Neural-network predictions for real and hypothetical materials (not first-principles results).

TaPd₂ on top of GaP(001) | ML-r2SCAN with HSE06 band edges (remark: this method failed a lab check) | Schottky barrier height for electrons 1.18 eV
InAsSb (37.5% Sb)/Al₀.₈₁₂₅Ga₀.₁₈₇₅As₀.₁₈₇₅Sb₀.₈₁₂₅ heterojunction, coherently strained to (001)-oriented InAs | ML-HSE06+SOC (remark: this method failed a lab check) | conduction band lineup (Al₀.₈₁₂₅Ga₀.₁₈₇₅As₀.₁₈₇₅Sb₀.₈₁₂₅ measured from InAs₀.₆₂₅Sb₀.₃₇₅) 1.14 eV
orthorhombic NbAt₂Mg₂ in Immm, orthorhombic, (013) surface | ML-r2SCAN+rVV10 | E_surf 0.28 J m-2
Sb in R-3m, dilute Cr solute | ML-r2SCAN+rVV10 | enthalpy of dissolution of the solute from its elemental form 1.01 eV
γ-brass Zn₁₁Rh₂ | ML-r2SCAN | ħω_p 4.30 eV
monoclinic indium selenide In₂Se₅ in Cc, monoclinic | ML-r2SCAN and r2SCAN+rVV10 | optical dielectric constant 7.76
Na6NiH8 in Fm-3m | ML-r2SCAN | hole eff. mass 3.8 m_0
triclinic InNa₅P₆O₁₈ in P1, triclinic, P self-interstitial (Pᵢ) | ML-r2SCAN with HSE06 band edges (remark: further charges may be stable) | (+/0) defect level above the top of the valence band 2.94 eV
triclinic BaSc₃In₃Ir intermetallic in P1, triclinic | ML-r2SCAN | predicted band-gap energy 0.00 eV
Sb₂Te(0001) [P3̄m1] deposited on Cd₂GeAs₄(100) [Pnma] | ML-r2SCAN+rVV10 (remark: this method failed a lab check) | work of separation 0.43 J m-2
tetragonal Sb₂₄Ti₂TaTeO₃₂ in P4/mmm, tetragonal | ML-r2SCAN | predicted band-gap energy 0.00 eV
a-In₂O₃–SiO₂ (50.4 mol% In₂O₃, 49.6 mol% SiO₂) | ML-r2SCAN (remark: a learned potential made the glass) | ε(0) 11.7